Machine-learning estimates, not calculations

According to estimated r2SCAN+rVV10, trigonal Ge<sub>2</sub>As<sub>2</sub>Te<sub>5</sub>(0001) grown on zircon-type YVO<sub>4</sub>(100) has a separation work of 0.34 J m-2.
According to estimated r2SCAN+rVV10, R3m NiS(02-21) on Pm-3m CoGa(110) has a separation work of 1.94 J m-2.
At the estimated r2SCAN+rVV10 level, tetragonal TiAl<sub>3</sub>(101) grown on orthorhombic Cu<sub>2</sub>SnTe<sub>3</sub>(121) shows a separation work of 2.19 J m-2.
At the estimated r2SCAN+rVV10 level, tetragonal Ni<sub>3</sub>P(101) grown on rhombohedral InF<sub>3</sub>(0001) (remark: this method failed a lab check: work of separation) shows a separation work of 0.94 J m-2.